ZrP6Cu [P4/mmm] was studied in ML-r2SCAN meta-GGA, where its Debye temperature (ΘD) equals 465 K.
Within ML-r²SCAN+U, Ni2Mo3O8 [P63mc, No. 186] is found to have a Debye temperature (ΘD) of 509 K.
Within ML-r2SCAN meta-GGA, Y3Sm5O12 [I212121, No. 24] is found to have a Debye temperature (ΘD) of 413 K.
Cu4BaPd5 [P4/mmm, No. 123] was studied in ML-r2SCAN meta-GGA, where its Debye temperature (ΘD) equals 257 K.
YScCu2Si2 [P-3m1, No. 164] was studied in ML-r2SCAN meta-GGA, where its Debye temperature (ΘD) equals 468 K.
Tl5Mo2O10 [Cc] was studied in ML-r²SCAN+U, where its Debye temperature (ΘD) equals 159 K.
Within ML-r2SCAN meta-GGA, CaTaIr2Zn [I-4m2] is found to have a Debye temperature (ΘD) of 227 K.
Within ML-r²SCAN+rVV10, La3CoSb [Pm-3m] is found to have a Debye temperature (ΘD) of 229 K.
Ti2GeIrOs4 [Fm-3m, No. 225] was studied in ML-r2SCAN meta-GGA, where its Debye temperature (ΘD) equals 413 K.
Ag2ZnIn2Te5 [Cm, No. 8] was studied in ML-r2SCAN meta-GGA, where its Debye temperature (ΘD) equals 171 K.
Within ML-r2SCAN meta-GGA, TiPtGa [P63/mmc] is found to have a Debye temperature (ΘD) of 312 K.
Within ML-r2SCAN meta-GGA, Rh2Ag8Ge [C2/m, No. 12] is found to have a Debye temperature (ΘD) of 231 K.
Within ML-r2SCAN meta-GGA, La2Th3UAs4 [P63/mmc, No. 194] is found to have a Debye temperature (ΘD) of 235 K.
CrTi2Ir [Ama2, No. 40] was studied in ML-r2SCAN meta-GGA, where its Debye temperature (ΘD) equals 392 K.
CuMgPF [P4/nmm, No. 129] was studied in ML-r2SCAN meta-GGA, where its Debye temperature (ΘD) equals 416 K.
Within ML-r2SCAN meta-GGA, SmRu2La2 [P4/nmm, No. 129] is found to have a Debye temperature (ΘD) of 170 K.
Nb2O5 [Cm, No. 8] was studied in ML-r2SCAN meta-GGA, where its Debye temperature (ΘD) equals 496 K.
Ti5Fe2 [C2/m, No. 12] was studied in ML-r2SCAN meta-GGA, where its Debye temperature (ΘD) equals 438 K.
Within ML-r2SCAN meta-GGA, Sr2PdAl2 [Immm, No. 71] is found to have a Debye temperature (ΘD) of 251 K.
Within ML-r2SCAN meta-GGA, Ni5Sn3 [C2/c, No. 15] is found to have a Debye temperature (ΘD) of 341 K.
Within ML-r²SCAN+rVV10, C2H13B11NaNO [C2/m, No. 12] is found to have a Debye temperature (ΘD) of 377 K.
Within ML-r2SCAN meta-GGA, UFCo [Imma, No. 74] is found to have a Debye temperature (ΘD) of 258 K.
HfMgCo2 [P2/m, No. 10] was studied in ML-r2SCAN meta-GGA, where its Debye temperature (ΘD) equals 357 K.
Within ML-r2SCAN meta-GGA, La6NiRhIr2 [R3, No. 146] is found to have a Debye temperature (ΘD) of 158 K.
Si6H6Au2N4Pb [C2/c, No. 15] was studied in ML-r²SCAN+rVV10, where its Debye temperature (ΘD) equals 256 K.
Within ML-r²SCAN+rVV10, Sn3O4 [C2/m] is found to have a Debye temperature (ΘD) of 290 K.
Within ML-r2SCAN meta-GGA, inverse perovskite Er3InN is found to have a Debye temperature (ΘD) of 330 K.
Ca2PtSn3 [Cm, No. 8] was studied in ML-r2SCAN meta-GGA, where its Debye temperature (ΘD) equals 208 K.
Within ML-r2SCAN meta-GGA, Li10Sn10Te9S6 [Cmmm, No. 65] is found to have a Debye temperature (ΘD) of 240 K.
Within ML-r²SCAN+U, BaSrMn2O5 [P4/mmm, No. 123] is found to have a Debye temperature (ΘD) of 529 K.
Within ML-r2SCAN meta-GGA, VCr2Mn3 [P4/mmm, No. 123] is found to have a Debye temperature (ΘD) of 483 K.
Mn3As3PIr24N [P-6m2] was studied in ML-r2SCAN meta-GGA, where its Debye temperature (ΘD) equals 362 K.